Compound  Symmetry  System  Method  Remark  Trap level Et − Ev (1−/0) [eV]
chalcopyrite AlGaN₂  -  Au_Ga center  ML-r2SCAN with HSE06 band edges  further charges may be stable  2.21
Ga₂Te₃ (digallium tritelluride)  Cc  V_Te center  ML-r2SCAN+rVV10 with HSE06 band edges  further charges may be stable  1.00
BaHfF₆ (barium hexafluorohafnate)  Cmme  Ta_Hf center  ML-DD-RSH-CAM  further charges may be stable  9.34
K2CaMgAs2  P-4m2  C on As's site  ML-DD-RSH-CAM  further charges may be stable  1.78
TiCa₂O₄  Pnma  Si_Ti center  ML-HSE  further charges may be stable  5.68
Cu₂ZnGeS₄ (CZGS)  Pmn2₁  Al_Ge center  ML-r2SCAN with HSE06 band edges  further charges may be stable  0.08
Ga₂O₃ (gallia)  C2/m  N_O center  ML-r²SCAN  further charges may be stable  2.90
YAs (yttrium monoarsenide)  P4mm  O_As center  ML-HSE  further charges may be stable  0.56
Mg₃SeS₂  Immm  O_Se center  ML-HSE  further charges may be stable  3.47
MnGa2TeSe3  P1  O on Mn's site  ML-HSE  further charges may be stable  1.11
TlKGeF₆  P312  Ba_F center  ML-r2SCAN with HSE06 band edges  further charges may be stable  4.30
Al₂O₃ (aluminium oxide)  R3̄c  Mg_Al center  ML-r²SCAN  further charges may be stable  1.26
CsNaTiSe3  Cmcm  Na on Cs's site  ML-r2SCAN+rVV10 with HSE06 band edges  further charges may be stable  1.92
GaZnCuSe₃  Cm  Mg_Ga center  ML-HSE  further charges may be stable  0.07
CaMg₃Ge₄O₁₂  R32  Oᵢ center  ML-r2SCAN with HSE06 band edges  further charges may be stable  3.31
Pb₂SiO₄ (dilead silicate)  I4/mmm  Oᵢ center  ML-DD-RSH-CAM  further charges may be stable  1.60
Zr₃Ba₂O₈  C2/m  Al_Zr center  ML-r2SCAN with HSE06 band edges  further charges may be stable  1.43
LiLaSiO₄ (lithium lanthanum orthosilicate)  P2₁/c  N_O center  ML-r2SCAN with HSE06 band edges  further charges may be stable  2.45
In₇Cd₃Li₃Ba₃Se₁₂S₆  I4̄  V_Li center  ML-DD-RSH-CAM  further charges may be stable  0.65
MgP₂  C2/c  C_P center  ML-HSE  further charges may be stable  0.70
ZrMg₄N₄  P1̄  Ni_Zr center  ML-HSE  further charges may be stable  1.10
MgAgAsO₄  I4̄  N_O center  ML-HSE  further charges may be stable  2.24
Mg3NiAu8F32  R-3  Ni on Au's site  ML-r2SCAN with HSE06 band edges  further charges may be stable  2.85
AgGeSiP3  Cm  P vacancy  ML-HSE  further charges may be stable  0.00